Estimates for ideal, clean interfaces

cubic Co2FeAl(111)/tetragonal Nb4O5(201) junction
functional: surrogate r2SCAN+rVV10
work of separation: 2.9 J/m²

hexagonal Cd(0001)/tetragonal Pt2Si(101) junction
functional: surrogate r2SCAN+rVV10
work of separation: 2.08 J/m²

SiO2(111) (α-cristobalite type)–Pd(111) interface
functional: surrogate r2SCAN+rVV10
remark: this method failed a lab check: a work of adhesion's change between two substrates
work of separation: 0.78 J/m²

cubic RbAu(110)/hexagonal WSe2(0001) junction
functional: surrogate r2SCAN+rVV10
work of separation: 0.37 J/m²

rhombohedral RbDyO2(10-14)/monoclinic LiTa3O8(110) junction
functional: surrogate r2SCAN+rVV10
work of separation: 0.79 J/m²

cubic ScPt3(110)/orthorhombic InS(101) junction
functional: surrogate r2SCAN+rVV10
remark: this method failed a lab check: work of separation
work of separation: 2.04 J/m²

Cmce BaSiN2(010) on R3c BiFeO3(11-20)
functional: surrogate r2SCAN+rVV10
work of separation: 0.75 J/m²

tetragonal MoSi2(110)/cubic AlP(100) junction
functional: surrogate r2SCAN+rVV10
remark: this method failed a lab check: work of separation
work of separation: 1.87 J/m²

cubic ScNi2(111)/cubic Co2MnGa(100) junction
functional: surrogate r2SCAN+rVV10
work of separation: 4.44 J/m²

Pmmn Ag3Sn(001) on P42/mmc PtS(110)
functional: surrogate r2SCAN+rVV10
remark: this method failed a lab check: work of separation
work of separation: 1.75 J/m²

tetragonal Pt2Si(101)/orthorhombic KO(111) junction
functional: surrogate r2SCAN+rVV10
remark: this method failed a lab check: work of separation
work of separation: 0.66 J/m²

Pnnm PtGe2(010) on Fd-3m Ge(110)
functional: surrogate r2SCAN+rVV10
remark: this method failed a lab check: work of separation
work of separation: 2.13 J/m²

Pm-3n V3Ge(100) on Pm-3m Ni3Ge(100)
functional: surrogate r2SCAN+rVV10
work of separation: 4.87 J/m²

hexagonal WC(11-20)/cubic HfRu(100) junction
functional: surrogate r2SCAN+rVV10
work of separation: 4.67 J/m²

hexagonal TaS2(0001)/tetragonal MoSi2(101) junction
functional: surrogate r2SCAN+rVV10
work of separation: 1.27 J/m²

monoclinic Pt5Se4(001)/hexagonal YGa2(10-11) junction
functional: surrogate r2SCAN+rVV10
work of separation: 1.9 J/m²